Surrogate-model predictions

Compound; Space group; System; Method; Remark; Result
monoclinic ZrO2; -; C_Zr-Li_i pair; surrogate HSE06; shallow levels aren't counted; ε(+1/-1) above the valence band maximum 3.86 eV
alpha-Al2O3; R-3c; Nb on Al's site next to interstitial C; ML-predicted HSE06; shallow levels aren't counted; ε(+1/0) referenced to the valence band edge 4.14 eV
GaN; P63mc; interstitial ruthenium diffusion, wurtzite, charge +3; ML-estimated r2SCAN; -; migration barrier 1.96 eV
β-Si3N4; -; mobile interstitial Mn in the +3 charge state; ML-r2SCAN; -; activation energy for migration 0.24 eV
fluorite CeO2; -; silicon substituting for cerium beside lanthanum in place of one cerium atom; ML-estimated HSE06; shallow levels aren't counted; (+2/+1) level measured from the valence band maximum 0.46 eV
CuAu-I ordered InGaAs2; P-4m2; complex of a Fe_Ga substitution and a vacant Ga site, an ordered alloy; estimated HSE06; -; association energy for Fe_Ga(0) + v_Ga(-1) + h⁺ → Fe_Ga–v_Ga(0) 0.29 eV
4H-SiC; -; interstitial N paired with Mg on the Si sublattice at nearest-neighbour distance; ML-HSE06; -; charge-conserving binding energy for Mg_Si(-2) + N_i(0) → Mg_Si–N_i(-2) 0.53 eV
sinoite (Si2N2O); -; B_Si substitutional defect adjacent to Na on the Si sublattice; ML-predicted HSE06; -; binding energy (positive if they attract) (B_Si(0) + Na_Si(+1) → B_Si–Na_Si(+1)) 1.56 eV
hafnon (HfSiO4); -; In replacing a Si atom beside C substituting for O; estimated HSE06; -; stabilization energy of the pair in C_O(0) + In_Si(-1) → C_O–In_Si(-1) 0.64 eV
InP; -; interstitial Cd atom carrying total charge +2, zinc-blende; ML-estimated r2SCAN; -; kinetic barrier to long-range diffusion 0.76 eV
hexagonal La2O3; -; nearest-neighbour configuration of the Fe interstitial and substitutional Ti on the La site; ML-predicted HSE06; -; binding energy (positive if they attract) (Ti_La(+1) + Fe_i(+1) → Ti_La–Fe_i(+2)) 0.45 eV
W; -; vacancy-mediated K_W (V_W partner), bcc; ML-predicted r2SCAN; -; migration barrier 2.24 eV
zinc-blende ZnTe; -; nearest-neighbour configuration of the Sb-on-Zn substitution and a single Si atom replacing Zn; ML-estimated HSE06; -; energy lowering upon pairing, Sb_Zn(0) + Si_Zn(+2) → Sb_Zn–Si_Zn(+2) 0.19 eV
zinc-blende CdTe; F-43m; interstitial C next to interstitial H; ML-predicted HSE06; -; reaction energy gain for C_i(0) + H_i(+1) + e⁻ → C_i–H_i(0) 1.01 eV
HfO2; Pca21; Re on the Hf site paired with a Hf vacancy in charge state -1, polar orthorhombic; ML-predicted r2SCAN; -; migration barrier 3.03 eV
SiGe, ordered as zinc blende (the real alloy is random); -; nearest-neighbor pair of interstitial Ni and a Mg atom occupying a Ge site; ML-estimated HSE06; -; energy released by the reaction Mg_Ge(-2) + Ni_i(+1) → Mg_Ge–Ni_i(-1) 1.11 eV